SnTe (111) with a Ta4AlC3 (0001) overlayer
functional: ML-r2SCAN+rVV10
remark: this method failed a lab check
separation work: 2.11 J/m^2

SrMg2Sb2 (0001) covered by VRh3 (111)
functional: ML-r2SCAN+rVV10 with HSE06 band edges
remark: this method failed a lab check
n-SBH: 0.34 eV

a-ZrO2-WO3-MgO-HfO2 (molar ratio 36:24:21:19)
functional: ML-r2SCAN+rVV10
remark: a learned potential made the glass
formation energy per atom: -3.12 eV/atom

Ca4Al2N in I4_1/amd, (100) surface plane
functional: ML-RPBE
RPBE E_ad(CO): -1.34 eV

R-3c AlF3(01-12) on R-3m LaSb5O12(10-14)
functional: ML-r2SCAN+rVV10 with HSE06 band edges
valence band step from LaSb5O12 to AlF3: -3.68 eV

HfCo2 contact on ZnO (0001)
functional: ML-r2SCAN with HSE06 band edges
remark: this method failed a lab check
n-SBH: -0.78 eV

amorphous SiO2/HfO2 with an oxide layer of 75% Dy and 25% Rb
functional: ML-r²SCAN
remark: a learned potential made the glass; this method failed a lab check; the HfO2 is largely crystalline
threshold-voltage change (ΔV_TH): -0.798 V

Co3V3C in Fd-3m, (111) surface
functional: an ML model of the study of adsorption in HSE06 (starting from r2SCAN+rVV10's structures)
ΔE_O* (HSE06): -2.10 eV